{"compound": "Hf4Ni2Bi12Ru3Rh5", "space_group": "P-3m1", "method": "ML-r²SCAN", "predicted band gap [eV]": 0.00}
{"compound": "CaPbO(AsO4)", "space_group": "Pm", "method": "ML-r2SCAN+U", "predicted band gap [eV]": 0.95}
{"compound": "LaRuNi₄", "space_group": "F4̄3m, #216", "method": "ML-r²SCAN", "predicted band gap [eV]": 0.00}
{"compound": "Sr3MgSb2O9", "space_group": "P63/mmc", "method": "ML-r²SCAN", "predicted band gap [eV]": 3.64}
{"compound": "ScPdCuIn", "space_group": "F-43m", "method": "ML-r²SCAN", "predicted band gap [eV]": 0.00}
{"compound": "Na₄CdFe₂SnO₈", "space_group": "C2/m, #12", "method": "ML-r²SCAN", "predicted band gap [eV]": 1.71}
{"compound": "PdCu₃Zn₂", "space_group": "P4/mmm, #123", "method": "ML-r²SCAN", "predicted band gap [eV]": 0.00}
{"compound": "Ag₄Ni₃Pd₈", "space_group": "I4/mmm, #139", "method": "ML-GGA-PBEsol", "predicted band gap [eV]": 0.00}
{"compound": "CrSnSe₂S₂", "space_group": "I4̄, #82", "method": "ML-r²SCAN", "predicted band gap [eV]": 0.07}
{"compound": "Y₃ScIn₄Fe", "space_group": "P2₁/c, #14", "method": "ML-r²SCAN", "predicted band gap [eV]": 0.00}
{"compound": "Ga₆(LaO₃)₅F₃", "space_group": "P6₃/m, #176", "method": "ML-r²SCAN", "predicted band gap [eV]": 4.56}
{"compound": "Ba₃ZrAu₄", "space_group": "Im3̄m, #229", "method": "ML-r²SCAN", "predicted band gap [eV]": 0.00}
{"compound": "LiIn₂AgHgS₅", "space_group": "P1̄, #2", "method": "ML-r²SCAN", "predicted band gap [eV]": 1.11}
{"compound": "AgSn₂Sb₃", "space_group": "Immm, #71", "method": "ML-r²SCAN", "predicted band gap [eV]": 0.00}
{"compound": "UCd₃", "space_group": "Pm3̄m, #221", "method": "ML-r²SCAN", "predicted band gap [eV]": 0.00}
{"compound": "Au₂RhCu", "space_group": "I4mm, #107", "method": "ML-r²SCAN", "predicted band gap [eV]": 0.00}
{"compound": "Ba₃Sr₅Sc₃ZnRu₂", "space_group": "I4/mmm, #139", "method": "ML-r²SCAN", "predicted band gap [eV]": 0.00}
{"compound": "MoSiW", "space_group": "Cmcm, #63", "method": "ML-r²SCAN", "predicted band gap [eV]": 0.00}
{"compound": "Au2GeSi", "space_group": "P4/mmm", "method": "ML-r2SCAN+rVV10", "predicted band gap [eV]": 0.00}
{"compound": "Y₂AuGa", "space_group": "P2₁/m, #11", "method": "ML-r²SCAN", "predicted band gap [eV]": 0.00}
{"compound": "C16H19NO2S", "space_group": "P-1", "method": "ML-r2SCAN+rVV10", "predicted band gap [eV]": 3.42}
{"compound": "LaYP₂Pt₁₀", "space_group": "I4/mmm, #139", "method": "ML-r²SCAN", "predicted band gap [eV]": 0.00}
{"compound": "Y₄HBr₃N₂Cl₂", "space_group": "C2/m, #12", "method": "ML-r2SCAN+rVV10", "predicted band gap [eV]": 2.90}
{"compound": "Y₄Bi₂TeSe", "space_group": "P2/m, #10", "method": "ML-r2SCAN+rVV10", "predicted band gap [eV]": 0.00}